Rough figures, taken from calculations and perturbed at random

| Crystal | Symmetry | Case | Method | Remark | Result |
|---|---|---|---|---|---|
| w-AlN | - | Ge_Al-Hf_Al complex | approximate HSE06 | - | +2/0 charge-state transition energy above the VBM 4.09 eV |
| germanium | - | Al on Ge's site next to a vacancy of Ge | approximate HSE06 | Al_Ge–v_Ge(-2) may not be converged | energy of the -2/-3 transition above the valence band top 0.52 eV |
| sapphire (Al2O3) | - | Li substituting for Al | approximate HSE06 | the host may rearrange around Li_Al(+1) | thermodynamic charge transition level (+1/0) from the valence band 0.73 eV |
| β-Si3N4 | P63/m | Al in place of one Si atom paired with Mg on the Si site | approximate HSE06 | - | -2/-3 ionization level above the VBM 2.87 eV |
| wurtzite GaN | - | Zn on the Ga sublattice with Li at a site normally held by Ga as its nearest neighbour | approximate HSE06 | the host may rearrange around Li_Ga–Zn_Ga(0) | 0/-1 level relative to the VBM 0.97 eV |
| α-quartz SiO2 | - | nearest-neighbour pair of an interstitial F atom and S at a site normally held by O | approximate HSE06 | - | transition level above valence band (+1/0) 2.73 eV |
| wurtzite ZnO | - | Cu_Zn-H_i complex | approximate HSE06 | - | ε(+1/0) − E_V 2.09 eV |
| m-ZrO2 | - | nearest-neighbour configuration of an empty Zr lattice site and one Ta atom in place of a host Zr atom | approximate HSE06 | the host may rearrange around Ta_Zr–v_Zr(0) | transition level above valence band (0/-3) 1.14 eV |
| Si-I | - | fluorine atom at an interstitial site beside an Au_Si substitution | approximate HSE06 | - | transition level for 0/-1 relative to the VBM 1.34 eV |
| polar orthorhombic HfO2 | - | carbon replacing an oxygen atom next to titanium replacing a hafnium atom | approximate HSE06 | - | thermodynamic -2/-3 level above the valence band 4.72 eV |
| Hf0.5Zr0.5O2 in hafnia's polar orthorhombic form, with Hf and Zr in alternate (001) planes | - | La_Zr-Sc_Hf complex | approximate HSE06 | - | 0/-2 level relative to the VBM 1.12 eV |
| diamond | - | Al in place of one C atom next to a Si atom occupying a C site | approximate HSE06 | - | +1/0 ionization level above the VBM 2.97 eV |